Estimates from a network trained on simulations (not calculations).

When the Y-Zr-Cu compound YZr2Cu4 [I4/mmm] is calculated with ML-r²SCAN, the R(650 nm) is 54.6 %.

We ran ML-r²SCAN on Hf2Ti4ZnGaFe2Ge2 [Pmmn] and found that its R(650 nm) is 52.7 %.

When the lanthanum nickel oxide La5Ni2O2 [Cmce] is calculated with ML-r²SCAN, the R(650 nm) is 56.5 %.

When the yttrium cobalt nickel germanide Y9Co9Ni18Ge16 [R3m] is calculated with ML-r²SCAN, the R(650 nm) is 54.0 %.

When Gd3CGe [Pm-3m] is calculated with ML-r²SCAN, the R(650 nm) is 44.6 %.

We ran ML-r²SCAN on SrZr2Pt2 [P4/mbm] and found that its R(650 nm) is 50.6 %.

When the Mn-Ir-Ni compound Mn6Ir2Ni [Immm] is calculated with ML-r²SCAN, the R(650 nm) is 58.2 %.

When the Ta-Mn-In compound TaMn5In2 [R-3m] is calculated with ML-r²SCAN, the R(650 nm) is 53.0 %.

When the Ru-Ga compound RuGa [P4/nmm] is calculated with ML-r²SCAN, the R(650 nm) is 53.5 %.

We ran ML-r²SCAN on the Y-Ag-Au compound Y3Ag2Au4 [C2/m] and found that its R(650 nm) is 66.6 %.

When the scandium platinum chromium silicide ScPtCrSi [C2/m] is calculated with ML-r²SCAN, the R(650 nm) is 51.4 %.

We ran ML-r²SCAN on Pd8CuSi2 [C2/m] and found that its R(650 nm) is 60.8 %.

We ran ML-r²SCAN on the Sc-Pt-Al compound Sc4PtAl [F-43m] and found that its R(650 nm) is 53.8 %.

When Sr4AsOTe [P-6] is calculated with ML-r2SCAN+rVV10, the R(650 nm) is 13.0 %.

We ran ML-r²SCAN on Ca2Pt4InSn3 [P-4m2] and found that its R(650 nm) is 66.2 %.

When the tantalum chromium germanide Ta4CrGe6 [Cmmm] is calculated with ML-r²SCAN, the R(650 nm) is 52.9 %.